Properties predicted by machine learning for real and hypothetical materials.

trigonal Zn2CrSn8Au5(0001) surface (P-3m1) was studied in ML-r²SCAN, where its electron work function equals 4.32 eV. B2 YAl(111) surface was studied in ML-r²SCAN, where its electron work function equals 3.58 eV.